Within ML-r²SCANh, Al4O10PtRu (Pnnm) is found to have an electronic permittivity of 4.36.

the gallium arsenide–GaAsSb (56.25% Sb) heterointerface, strained to InP (001) was studied in ML-HSE06+SOC (remark: this method failed a lab check), where its hole barrier from the first layer into the second equals -0.27 eV.

the C5N6Nb9Sc5Ti(1 -1 0) surface (P1) was studied in ML-r²SCAN+rVV10, where its surface energy equals 2.38 J/m2.

Within an ML model of the study of adsorption in HSE06 (starting from r²SCAN's structures), the AlNiZnZr(1 1 0) surface (F-43m) is found to have an adsorption energy of COOH by HSE06 of -2.14 eV.